Machine-learning estimates, not calculations

{"formula": "baddeleyite-type HfO2", "case": "interstitial Cu next to interstitial N", "xc": "estimated HSE06", "binding energy (positive if they attract) (Fermi level at the conduction band's bottom) [eV]": 0.13}
{"formula": "monoclinic ZrO2", "case": "Mg_Zr substitution paired with Y at a Zr site", "xc": "ML-predicted HSE06", "binding energy (positive if they attract) (Mg_Zr(+1) + Y_Zr(-1) → Mg_Zr–Y_Zr(0)) [eV]": 0.76}
{"formula": "wurtzite GaN", "sg": "P63mc", "case": "Cl substituting for N next to substitutional Zr on the Ga site", "xc": "ML-estimated HSE06", "binding energy of the complex formed via Cl_N(0) + Zr_Ga(+1) → Cl_N–Zr_Ga(+1) [eV]": 0.24}
{"formula": "4H-SiC", "sg": "P63mc", "case": "Se on C's site next to interstitial Ni", "xc": "estimated HSE06", "stabilization energy of the pair in Se_C(0) + Ni_i(-1) → Se_C–Ni_i(-1) [eV]": 0.72}
{"formula": "zinc-blende GaAs", "case": "Mg on Ga's site next to Ta on Ga's site", "xc": "ML-HSE06", "neutral complex dissociation energy [eV]": 1.29}
{"formula": "α-quartz SiO2", "case": "O vacancy next to an extra Cu atom between lattice sites", "xc": "ML-predicted HSE06", "fixed-charge binding energy for v_O(0) + Cu_i(+1) → v_O–Cu_i(+1) [eV]": 0.85}
{"formula": "diamond cubic Si", "sg": "Fd-3m", "case": "Au substituting for Si with Pt substituting for Si as its nearest neighbour", "xc": "surrogate HSE06", "binding energy, neutral complex from neutral partners [eV]": 1.48}
{"formula": "bixbyite In2O3", "case": "Zn on the In sublattice and Ca occupying one In site side by side", "xc": "surrogate HSE06", "binding energy with pair and constituents neutral [eV]": 1.09}
{"formula": "quartz-type GeO2", "case": "extra Mn atom between lattice sites adjacent to P substituting for O", "xc": "estimated HSE06", "pair binding energy for a Fermi level at the conduction band's bottom [eV]": 0.58}
{"formula": "α-Al2O3", "case": "complex of the S-on-O substitution and interstitial K at nearest-neighbour separation", "xc": "surrogate HSE06", "binding energy (positive if they attract) (between neutral defects) [eV]": 0.35}
{"formula": "cubic BAs", "sg": "F-43m", "case": "Fe_i-H_i pair", "xc": "ML-predicted HSE06", "E_B (neutral) [eV]": 1.34}
{"formula": "rutile TiO2", "sg": "P42/mnm", "case": "Hf occupying one Ti site paired with Nb on the Ti sublattice at nearest-neighbour distance", "xc": "ML-estimated HSE06", "binding energy of the complex formed via Hf_Ti(0) + Nb_Ti(+1) → Hf_Ti–Nb_Ti(+1) [eV]": -0.04}
{"formula": "diamond-cubic Ge", "sg": "Fd-3m", "case": "Ni on the Ge sublattice next to the Ga_Ge substitutional defect", "xc": "ML-HSE06", "defect-pair binding energy for Ga_Ge(-1) + Ni_Ge(0) → Ga_Ge–Ni_Ge(-1) [eV]": 0.17}
{"formula": "cubic Sc2O3", "sg": "Ia-3", "case": "single Sr atom replacing Sc next to one Te atom in place of a host O atom", "xc": "surrogate HSE06", "complex binding energy, Sr_Sc(0) + Te_O(+4) → Sr_Sc–Te_O(+4) [eV]": 1.33}
{"formula": "wurtzite AlN", "case": "As on N's site next to Si on Al's site", "xc": "surrogate HSE06", "pair binding energy for a Fermi level at mid-gap [eV]": 0.35}
{"formula": "litharge-type SnO", "case": "Al atom occupying a Sn site paired with Ti replacing a Sn atom", "xc": "ML-predicted HSE06", "binding energy (positive if they attract) (Al_Sn(0) + Ti_Sn(0) → Al_Sn–Ti_Sn(0)) [eV]": -0.02}
{"formula": "beta-Ga2O3", "sg": "C2/m", "case": "Cl_O-Mo_Ga complex", "xc": "ML-HSE06", "E_B (neutral) [eV]": 0.02}
{"formula": "molybdenite (MoS2)", "sg": "P63/mmc", "case": "Ga on S's site next to a vacancy of S", "xc": "estimated HSE06", "binding energy of the complex formed via Ga_S(0) + v_S(0) → Ga_S–v_S(0) [eV]": 0.78}
{"formula": "β-Si3N4", "case": "C on Si's site next to Nb on Si's site", "xc": "surrogate HSE06", "binding energy of the pair in charge state -3 [eV]": 1.32}